Provenance: each value below was estimated by a machine-learned model emulating the named method, and none was calculated or measured. Some random noise has been added.

When the V_Hf defect as a nearest neighbour of Nb substituting for Hf in HfO2 (Pca21) is treated with ML-estimated HSE06, the pair binding energy (energy of the isolated neutral defects minus that of the neutral pair) is 4.3 eV.
The value we adopt for the ML-estimated r2SCAN segregation energy (final minus initial energy as the dopant leaves the semiconductor interior for the best interface site) of Zn substituting for Ge at the boundary between Ge(110) and a film of AuCu (remark: an idealized interface) is about -1.22 eV.
System: a dopant-vacancy complex of composition Ga3V in Si after capturing H at an interstitial site (remark: all defects neutral); functional: ML-estimated HSE06; interstitial trapping energy: about 2.4 eV.
The binding energy of the added interstitial that ML-estimated HSE06 assigns to the Pd_i defect bound to a vacancy decorated with four Ga on adjacent substitutional sites in Ge (remark: all defects neutral) is 3.2 eV.
We report the ML-estimated r2SCAN+rVV10 relaxed adhesion energy (work per area to split the interface, minimized over which surface keeps the impurity) for Ir(111) deposited over an amount of Mg equivalent to 0.67 ML on B-ended VB2(0001) (aluminium diboride structure) (remark: this method has passed no lab check, and failed one on pairs that react) as 4.1 J/m².
Using ML-estimated r2SCAN, we find that the relaxed interfacial work of separation for N-ended TaN(11-21) (ε-TaN structure) covered first with a sheet density of 3.8e14 Cr atoms per cm² and then with Ni(001) (remark: not checked against measurements) is about 3.0 J/m2.
ML-estimated r2SCAN+rVV10 work of separation after relaxation for a layer of Ti(0001) on a substrate of Sr-ended SrHfO3(010) (orthorhombic perovskite structure) with Cl at an areal density of 4.5 nm^-2 sandwiched between them (remark: this method failed a lab check: a work of adhesion's change between two substrates): about 0.7 J/m2.
Next is the Rh(111)/SiO2(111) (α-cristobalite structure) interface after the addition of 6.7e14 atoms/cm² of C (remark: not checked against measurements), where ML-estimated r2SCAN puts the work of separation after relaxation at about 0.39 J/m2.
For Y(0001) bonded to MoB(112) (α-MoB structure) with 1.00 ML of Cr in between (remark: this method has passed no lab check, and failed one on pairs that react), the ML-estimated r2SCAN+rVV10 film-substrate work of separation (including relaxation, with the impurity remaining on the surface where it is more stable) is 3.7 J/m².
Question: For the Ru(0001)-on-B-ended HfB2(0001) (aluminium diboride structure) interface carrying B at a coverage of 3/4 ML (remark: this method has passed no lab check, and failed one on pairs that react), what is the film-substrate work of separation (including relaxation, with the impurity remaining on the surface where it is more stable) in ML-estimated r2SCAN+rVV10? Answer: 3.82 J/m2.
The entry for Mo on the Si sublattice next to a substitutional Ba atom in Si records the ML-estimated HSE06 binding energy (drop in energy from two distant neutral defects to one neutral pair) as 2.7 eV.
The entry for a single Al interstitial with P occupying one O site as its nearest neighbour in Sc2O3 (Ia-3) records the ML-estimated HSE06 pairing energy (isolated neutral defects minus neutral pair, positive if bound) as 4.3 eV.
